Output of a DFT surrogate (not calculations)

Compound, Space group, Theory, Static permittivity
WSiO5, Pnma, ML-r2SCAN meta-GGA, 15.9
KHfTiCr4ClO10, P6/mmm, ML-r²SCAN and r²SCAN+rVV10, 12.6
HgZn4Si5As10, C2, ML-r²SCANh, 12.8
Ca2FeTcO6, P21/c, ML-PBEsol+U, 36.5
SrCa(CO3)2, P21/m, ML-r2SCAN meta-GGA, 8.8
HfMo3O6, R-3, "ML-r²SCAN+U, with HSE06's ε∞", 12.8
Cs5Zn4Fe6O20, R32, ML-r²SCAN+U and HSE06, 10.6
MgBAsO5, P21/c, ML-r2SCAN meta-GGA, 7.8
Tb3Ti4AlO12, P-1, ML-r²SCAN+U and HSE06, 18.7
Ca2HfPtO6, P21/c, ML-PBEsol+U, 17.9
Mo3Se4S2, P2/m, ML-r²SCAN and r²SCAN+rVV10, 12.5
W2MoTe4Se2, P3m1, ML-r²SCAN and r²SCAN+rVV10, 14.1
Li2VF6, Pnma, ML-r²SCAN and r²SCAN+rVV10, 8.2
Sr3TiGe2Ru3O15, C2/c, ML-r2SCAN meta-GGA, 20.1
K3Rb2Sb5Te5O30, P312, ML-HSE06 hybrid DFT, 7.3
InSbO4, C2/c, ML-r2SCAN meta-GGA, 14.2
RbZnBe3F9, P-6c2, ML-r2SCAN meta-GGA, 4.66
LuWO4Br, C2/m, ML-r2SCAN meta-GGA, 9.1
Y6Si4AgCS16, P21, ML-r²SCAN and r²SCAN+rVV10, 15.1
BaMnO(BO3), Pnma, ML-r²SCAN+U and HSE06, 12.1
RaCaDy4O8, Pmc21, ML-PBE0, 21.0
Pb2(OH)2BrCl, Cm, ML-r2SCAN meta-GGA, 24.2
BaCo2Nb2O8, R-3, ML-r²SCAN+U and HSE06, 11.6
SrO2, I4/mmm, ML-r²SCANh, 11.7